Calculated results with some random noise added

wurtzite zinc(II) oxide (P6_3mc), H–vacancy defect pair (H_i–V_Zn); approximate HSE06 hybrid DFT; (+1/0) thermodynamic transition level above the valence band edge -0.1 eV
zircon-type hafnium orthosilicate, vacancy–N defect pair (V_O–N_O); approximate HSE06 hybrid DFT; pair binding energy for neutral defects (energy released on pairing) 1.82 eV
HfO2 (Pca21), Si on Hf's site next to Y on Hf's site; approximate HSE06 hybrid DFT; pair binding energy for Si_Hf^{0} + Y_Hf^{-1} ⇌ (Si_Hf–Y_Hf)^{-1} (energy released on pairing) 0.39 eV
indium gallium zinc oxide (P2/m), vacancy–Si defect pair (V_In–Si_Ga), compositionally ordered alloy; approximate HSE06 hybrid DFT (remark: Si_Ga–v_In(+1) can rearrange into a lower defect; the host may rearrange around Si_Ga–v_In(+1); Si_Ga–v_In can rearrange into a lower defect; the host may rearrange around v_In(0)); pair binding energy for Si_Ga^{+1} + V_In^{0} ⇌ (Si_Ga–V_In)^{+1} (energy released on pairing) 0.52 eV
germanium-I, Sb–As defect pair (Sb_Ge–As_Ge); approximate HSE06 hybrid DFT; pair binding energy for neutral defects (energy released on pairing) 0.17 eV
monoclinic gallia, N–Ca defect pair (N_O–Ca_Ga); approximate HSE06 hybrid DFT (remark: Ca_Ga–N_O(+1) has rearranged away from the named sites; the host may rearrange around Ca_Ga–N_O(+1)); pair binding energy for Ca_Ga^{-1} + N_O^{+2} ⇌ (Ca_Ga–N_O)^{+1} (energy released on pairing) 1.4 eV
4H-carborundum, O–P defect pair (O_i–P_C); approximate HSE06 hybrid DFT (remark: P_C–O_i(+1) is lower with its parts further apart; at or just beyond a band edge in HSE06); (+3/+1) thermodynamic transition level above the valence band edge -0.54 eV
beta-trisilicon tetranitride, P–O defect pair (P_Si–O_N); approximate HSE06 hybrid DFT (remark: the host may rearrange around O_N(-1)); pair binding energy for O_N^{-1} + P_Si^{-1} ⇌ (O_N–P_Si)^{-2} (energy released on pairing) 1.6 eV
ordered ferroelectric Hf0.5Zr0.5O2, H_i migration, 1- charge state; approximate r2SCAN meta-GGA; barrier to migration in the [0 0 1] direction 0.86 eV
bulk 2H-tungsten(IV) selenide, K_i migration, 1+ charge state; approximate r2SCAN meta-GGA (remark: r2SCAN's barrier changed by -0.31 eV from the smaller supercell to the larger, so it may not be converged in the cell's size); migration energy in the (0 0 1) plane 1.48 eV
MgO (Fm-3m), F on O's site next to N on O's site; approximate HSE06 hybrid DFT; (+2/+1) thermodynamic transition level above the valence band edge 1.07 eV
ZrSiO4 (I41/amd), P on Si's site next to a vacancy of Zr; approximate HSE06 hybrid DFT (remark: P_Si–v_Zr can rearrange into a lower defect); pair binding energy for P_Si^{+1} + V_Zr^{-2} ⇌ (P_Si–V_Zr)^{-1} (energy released on pairing) 1.46 eV
rutile germanium oxide (P4_2/mnm), H–vacancy defect pair (H_i–V_Ge); approximate HSE06 hybrid DFT (remark: v_Ge–H_i can rearrange into a lower defect; v_Ge(-4) may not be converged; v_Ge can rearrange into a lower defect); pair binding energy for EF at the CBM (energy released on pairing) 3.13 eV
alpha-quartz silicon dioxide, S–P defect pair (S_O–P_Si); approximate HSE06 hybrid DFT; (+2/+1) thermodynamic transition level above the valence band edge -0.08 eV
bixbyite yttrium(III) oxide, H–Ge defect pair (H_i–Ge_Y); approximate HSE06 hybrid DFT; pair binding energy for Fermi level at the host's own trapped hole's level (energy released on pairing) -0.09 eV
WS2 (P63/mmc), Cr migration by the interstitial mechanism, bulk 2H, charge +1, unpaired electrons: 5; approximate HSE06 hybrid DFT; migration energy in the (0 0 1) plane 0.17 eV